{"compound": "WMgNa4O6", "space_group": "P-1, triclinic", "method": "ML-HSEsol", "high-frequency dielectric constant": 3.21}
{"compound": "Er6U2Pb4Se17", "space_group": "Pnnn", "method": "ML-r2SCAN and r2SCAN+rVV10", "high-frequency dielectric constant": 8.9}
{"compound": "Sr4Mn3O15B3C", "space_group": "P6_3, hexagonal", "method": "ML-hybrid DFT (HSE06)", "high-frequency dielectric constant": 3.36}
{"compound": "EuLaO3", "space_group": "R-3c, rhombohedral", "method": "ML-hybrid DFT (HSE06)", "high-frequency dielectric constant": 4.05}
{"compound": "Sn7Te7P2Ru7Pt", "space_group": "Cmc2_1, orthorhombic", "method": "ML-DFT (r2SCAN)", "high-frequency dielectric constant": 22.0}
{"compound": "Mg3Sb2O8", "space_group": "Cmce, orthorhombic", "method": "ML-hybrid DFT (HSE06)", "high-frequency dielectric constant": 3.14}
{"compound": "CdCeNa2Se4", "space_group": "P2/m, monoclinic", "method": "ML-r2SCAN+rVV10 and PBEsol+U", "high-frequency dielectric constant": 8.1}
{"compound": "Na3Rb2K3S4", "space_group": "Ibam, orthorhombic", "method": "ML-hybrid DFT (HSE06)", "high-frequency dielectric constant": 3.12}
{"compound": "Cs3Bi2V3O12", "space_group": "C2/c", "method": "ML-DFT (r2SCAN)", "high-frequency dielectric constant ε∞ (r2SCAN)": 3.75}
{"compound": "Bi2HgBeSe5", "space_group": "P3m1, trigonal", "method": "ML-HSEsol", "high-frequency dielectric constant": 11.0}
{"compound": "Pb5Zr2Ge3O15", "space_group": "Pmm2", "method": "ML-r2SCANh", "high-frequency dielectric constant": 4.94}
{"compound": "Al3Ga5Zn4O16", "space_group": "Pmma, orthorhombic", "method": "ML-DFT (r2SCAN)", "high-frequency dielectric constant": 3.62}
{"compound": "NbNaO3", "space_group": "I4/m, tetragonal", "method": "ML-DFT (r2SCAN)", "high-frequency dielectric constant ε∞ (r2SCAN)": 3.10}
{"compound": "PrTmS3", "space_group": "P21/m", "method": "ML-hybrid DFT (HSE06)", "high-frequency dielectric constant": 6.32}
{"compound": "BiAg3S3", "space_group": "R3c, rhombohedral", "method": "ML-DFT (r2SCAN)", "high-frequency dielectric constant ε∞ (r2SCAN)": 8.6}
{"compound": "Li2GeS3", "space_group": "Cmc2_1, orthorhombic", "method": "ML-DFT (r2SCAN)", "high-frequency dielectric constant": 4.36}
{"compound": "Zn4B6O12Te", "space_group": "I-4m2", "method": "ML-hybrid DFT (HSE06)", "high-frequency dielectric constant": 3.43}
{"compound": "CsGdSe2O8", "space_group": "P-3, trigonal", "method": "ML-DFT (r2SCAN)", "high-frequency dielectric constant ε∞ (r2SCAN)": 2.59}
{"compound": "La2S3", "space_group": "Ia-3, cubic", "method": "ML-hybrid DFT (HSE06)", "high-frequency dielectric constant": 5.03}
{"compound": "KFrS", "space_group": "P4/nmm, tetragonal", "method": "ML-hybrid DFT (HSE06)", "high-frequency dielectric constant": 3.48}
{"compound": "Nd3S2I5", "space_group": "Pnma, orthorhombic", "method": "ML-DFT (r2SCAN)", "high-frequency dielectric constant ε∞ (r2SCAN)": 5.42}
{"compound": "Cs3TlO2", "space_group": "P42/mnm", "method": "ML-r2SCAN+rVV10 and HSE06", "high-frequency dielectric constant": 3.88}
{"compound": "SnHfSrRaO6", "space_group": "C2/c, monoclinic", "method": "ML-DFT (r2SCAN)", "high-frequency dielectric constant ε∞ (r2SCAN)": 4.06}
{"compound": "GaAl6Ca6P11", "space_group": "P-1, triclinic", "method": "ML-hybrid DFT (HSE06)", "high-frequency dielectric constant": 7.74}